{"formula": "Mg3Al2AgRh3", "sg": "P4/mmm", "xc": "ML-r²SCAN", "lowest plasmon energy [eV]": 15.4}
{"formula": "ScMg2Ni2", "sg": "P-31m, #162", "xc": "ML-r²SCAN", "lowest plasmon energy [eV]": 12.4}
{"formula": "Ti3Te4", "sg": "R-3m", "xc": "ML-r2SCAN+rVV10", "lowest plasmon energy [eV]": 17.7}
{"formula": "Li2MgGa", "sg": "P4/nmm, #129", "xc": "ML-r²SCAN", "lowest plasmon energy [eV]": 10.2}